Properties predicted by machine learning for real and hypothetical materials (not simulated directly):

[ML-DFT-r2SCAN] Fr2SrF4 in I4/mmm, (312) surface, from the bulk band edges: electron affinity χ = 0.39 eV
[ML-r²SCAN+rVV10] amorphous Ta46Zr33La21 oxide (remark: a learned potential made the glass): average cation coordination = 6.41
[ML-r²SCAN0, of the electrons alone, at long wavelengths] tetragonal Ba2 Ge1 O4 in I4/mmm: refractive index = 1.94
[ML-DFT-r2SCAN] orthorhombic Al2ZrN3 (aluminum zirconium nitride) in Cmc2_1: atomization energy per atom = 6.07 eV/atom